Surrogate-model predictions

According to surrogate r2SCAN+rVV10, cubic V3Si (100) grown on hexagonal AuSn (10-11) has a work per unit area to separate the interface into two free surfaces of 2.89 J/m².

At the surrogate r2SCAN+rVV10 level, hexagonal TaB2 (10-12) grown on orthorhombic Cu3Sn (001) shows a work per unit area to separate the interface into two free surfaces of 2.79 J/m².

According to surrogate r2SCAN+rVV10, orthorhombic Nb2C (100) grown on cubic Ac (100) has a work per unit area to separate the interface into two free surfaces of 2.43 J/m².

At the surrogate r2SCAN+rVV10 level, hexagonal LaGa2 (10-11) grown on cubic VN (100) shows a work per unit area to separate the interface into two free surfaces of 1.63 J/m².

According to surrogate r2SCAN+rVV10, cubic ScSe (100) grown on cubic Cs (110) has a work per unit area to separate the interface into two free surfaces of 0.39 J/m².

At the surrogate r2SCAN+rVV10 level, W (100) [Im-3m] grown on hexagonal C (0001) shows a work per unit area to separate the interface into two free surfaces of 1.66 J/m².

At the surrogate r2SCAN+rVV10 level, rhombohedral RbYS2 (10-11) grown on hexagonal AlN (10-10) shows a work per unit area to separate the interface into two free surfaces of 0.56 J/m².

At the surrogate r2SCAN+rVV10 level, TiO2 (101) [I4_1/amd] grown on rhombohedral ZnTiO3 (10-14) shows a work per unit area to separate the interface into two free surfaces of 0.91 J/m².

At the surrogate r2SCAN+rVV10 level, cubic Pd (110) grown on cubic Ba2MgWO6 (100) (remark: this method failed a lab check: work of separation) shows a work per unit area to separate the interface into two free surfaces of 1.61 J/m².

At the surrogate r2SCAN+rVV10 level, rhombohedral LiPb (11-20) grown on trigonal GeO2 (10-11) (remark: this method failed a lab check: work of separation) shows a work per unit area to separate the interface into two free surfaces of 1.87 J/m².

According to surrogate r2SCAN+rVV10, TiO2 (100) [P4_2/mnm] grown on tetragonal BiOF (001) has a work per unit area to separate the interface into two free surfaces of 0.44 J/m².

According to surrogate r2SCAN+rVV10, I4/m Nb4N5(001) on Fm-3m Cs2PtCl6(100) (remark: this method failed a lab check: work of separation) has a work per unit area to separate the interface into two free surfaces of 0.52 J/m².

According to surrogate r2SCAN+rVV10, cubic NdPdBi (100) grown on rhombohedral AgInO2 (01-12) has a work per unit area to separate the interface into two free surfaces of 1.62 J/m².

According to surrogate r2SCAN+rVV10, trigonal TiSe2 (0001) grown on tetragonal Sn (100) has a work per unit area to separate the interface into two free surfaces of 0.54 J/m².

According to surrogate r2SCAN+rVV10, hexagonal NbB2 (0001) grown on orthorhombic Si2N2O (100) (remark: this method failed a lab check: work of separation) has a work per unit area to separate the interface into two free surfaces of 3.49 J/m².

According to surrogate r2SCAN+rVV10, I4/mmm MoSi2(110) on P6/mmm ThIr5(11-21) has a work per unit area to separate the interface into two free surfaces of 4.35 J/m².

At the surrogate r2SCAN+rVV10 level, hexagonal ZrNi3 (0001) grown on hexagonal Zr3Al3C5 (0001) shows a work per unit area to separate the interface into two free surfaces of 3.15 J/m².

At the surrogate r2SCAN+rVV10 level, the Co (0001)–Li2SiO3 (100) interface (remark: this method failed a lab check: a work of adhesion's change between two substrates) shows a reversible work per unit area to separate the interface into two free surfaces of 0.55 J/m².

At the surrogate r2SCAN+rVV10 level, cubic V3Sn (100) grown on tetragonal In2S3 (001) (remark: this method failed a lab check: work of separation) shows a work per unit area to separate the interface into two free surfaces of 2.13 J/m².

According to surrogate r2SCAN+rVV10, cubic ZrB12 (111) grown on trigonal PbSb2O6 (11-20) (remark: this method failed a lab check: work of separation) has a work per unit area to separate the interface into two free surfaces of 3.14 J/m².

At the surrogate r2SCAN+rVV10 level, P63/mmc CuS(0001) on Fm-3m ZrO2(111) (remark: this method failed a lab check: work of separation) shows a work per unit area to separate the interface into two free surfaces of 1.27 J/m².

At the surrogate r2SCAN+rVV10 level, orthorhombic HfSi (001) grown on orthorhombic K2Se3 (110) (remark: this method failed a lab check: work of separation) shows a work per unit area to separate the interface into two free surfaces of 1.2 J/m².

According to surrogate r2SCAN+rVV10, cubic Pd (110) grown on tetragonal Cu2S (102) (remark: this method failed a lab check: work of separation) has a work per unit area to separate the interface into two free surfaces of 2.46 J/m².

At the surrogate r2SCAN+rVV10 level, cubic HfC (100) grown on orthorhombic GeAsSe (001) (remark: this method failed a lab check: work of separation) shows a work per unit area to separate the interface into two free surfaces of 0.52 J/m².